A fitted model's guesses for real and hypothetical materials (not simulated directly):

* amorphous Fe73La27 oxide: ML-r2SCAN meta-GGA (remark: a learned potential made the glass) DC dielectric constant 18
* Ir(111) coating on Ta-ended ε-Fe2N-structured Ta2N(10−11): ML-r²SCAN+rVV10 (remark: this method failed a lab check) work of interfacial separation per unit area 5.8 J/m^2
* tetragonal Ag2HgGeSe4 (#82), Ge vacancy defect (Vac_Ge): ML-r²SCAN with HSE06 band edges (remark: further charges may be stable) E(0/+) - E_VBM 0.5 eV
* orthorhombic Na2Mg2NiH8 (#55), (100)-oriented surface, from the bulk band edges: ML-HSE06 hybrid DFT valence band maximum below the vacuum level 5.0 eV
* CaMg2 on AlP(001): ML-r²SCAN with HSE06 band edges (remark: this method failed a lab check) n-type barrier height 0.3 eV
* monoclinic Cu4CaO5 (#15): ML-r2SCAN meta-GGA formation energy -1.2 eV per atom
* trigonal NaBe2I5 (#157): ML-r²SCAN+rVV10 K0 14 GPa
* Sn(100) coating on matlockite-structured BiOCl(001): ML-r²SCAN+rVV10 with HSE06 band edges n-type barrier height -0.1 eV
* monoclinic PtO2F (#9): ML-r2SCAN meta-GGA (remark: without LO-TO splitting) highest-frequency Γ mode without LO–TO splitting 799 cm^-1
* tetragonal BaCrHfO6 (#113): ML-HSE06 hybrid DFT ε_inf 3.8
* orthorhombic Na2MnGeO4 (#17): ML-r2SCAN meta-GGA hole mass 21 m0
* half-Heusler LiAlGe, Ge self-interstitial (Ge_i): ML-HSE06 hybrid DFT (remark: further charges may be stable) E(0/+) - E_VBM 0.3 eV
* Ca2Ni3IrP4 (P-4m2): ML-r2SCAN meta-GGA G 63 GPa
* crystalline Cr3Sc deposited on amorphous ZrO2, with 7 O/nm² at the interface: ML-r2SCAN meta-GGA (remark: a learned potential made the glass) unrelaxed W_sep 3.7 J/m^2
* Sr solute in Cu at 850 K: ML-r2SCAN meta-GGA free energy of grain boundary segregation -1.9 eV
* orthorhombic Nd2HfS5 (#62): ML-r²SCAN and r²SCAN+rVV10 ε_inf 7.9
* hexagonal LaMn5 (#191), (30-31)-oriented surface: ML-r²SCAN+rVV10 vacuum work function 3.4 eV
* Ag2TlInS4 (I-4): ML-r2SCAN meta-GGA static dielectric constant κ 13
* orthorhombic Na4F (#63), (130)-oriented surface: ML-r2SCAN meta-GGA surface energy 0.2 J/m^2
* trigonal ordered NiAs2.4P1.6Pt (#156): ML-r2SCAN meta-GGA predicted band-gap energy 0.0 eV
* tetragonal Ta7GeN8 (#123): ML-r2SCAN meta-GGA predicted band-gap energy 0.0 eV
* tetragonal ordered ZnSe0.2Te0.8 (#119), (112)-oriented surface: ML-r²SCAN+rVV10 surface energy 0.5 J/m^2
* amorphous La43Cu31Si14Ta12 oxide: an ML model of a learned potential mass density ρm 5.6 g/cm3
* P-4m2 AlInP2(100) [zincblende (110)] on P63/mmc PtSn(10-10): ML-r²SCAN+rVV10 (remark: this method failed a lab check) interface separation energy 1.3 J/m^2